Machine-learning estimates, not calculations

Q: What does estimated HSE give for a C-on-Ga substitution complexed with vanadium in an interstitial position in wurtzite GaN in P63mc?
A: The E_bind (isolated defects minus complex) for neutral pair from neutral constituents is 2.49 eV.